{"formula": "Sr2Pt2Zn3Sn", "sg": "Cm", "xc": "ML-r2SCAN", "unscreened plasma frequency [eV]": 4.09}
{"formula": "Ca7Sc3Al3Ag4As6Rh15", "sg": "P4/mbm", "xc": "ML-r2SCAN", "unscreened plasma frequency [eV]": 2.66}
{"formula": "Ca2Rh3Mg9", "sg": "C2/c", "xc": "ML-r2SCAN", "unscreened plasma frequency [eV]": 3.72}
{"formula": "Ti7Cr", "sg": "I4/mmm", "xc": "ML-r2SCAN", "unscreened plasma frequency [eV]": 2.93}
{"formula": "LaAlSi2", "sg": "I41/amd", "xc": "ML-r2SCAN", "unscreened plasma frequency [eV]": 3.70}
{"formula": "PrSiC6", "sg": "P6/mmm", "xc": "ML-r2SCAN", "unscreened plasma frequency [eV]": 5.68}
{"formula": "LaLuAgC", "sg": "R3m", "xc": "ML-r2SCAN", "unscreened plasma frequency [eV]": 2.94}
{"formula": "Mg8In4GaSn3Pd", "sg": "P31m", "xc": "ML-r2SCAN", "unscreened plasma frequency [eV]": 4.78}
{"formula": "Ta3Mo2Ir", "sg": "Cmmm", "xc": "ML-r2SCAN", "unscreened plasma frequency [eV]": 4.26}
{"formula": "HfIrGa", "sg": "Cmcm", "xc": "ML-r2SCAN", "unscreened plasma frequency [eV]": 4.34}
{"formula": "InNb4N3", "sg": "P63/mmc", "xc": "ML-r2SCAN, from the Fermi surface", "average Drude plasma frequency [eV]": 2.78}
{"formula": "Zr3GaN", "sg": "C2/m", "xc": "ML-r2SCAN", "unscreened plasma frequency [eV]": 3.02}
{"formula": "Cu3In", "sg": "I4/mmm", "xc": "ML-r2SCAN", "unscreened plasma frequency [eV]": 8.78}
{"formula": "TiP3TeO12", "sg": "R3c", "xc": "ML-r2SCAN", "unscreened plasma frequency [eV]": 1.20}
{"formula": "NiRuPt4", "sg": "P3m1", "xc": "ML-r2SCAN", "unscreened plasma frequency [eV]": 6.08}
{"formula": "Ca3Zn2Ge4", "sg": "C2/m", "xc": "ML-r2SCAN", "unscreened plasma frequency [eV]": 2.43}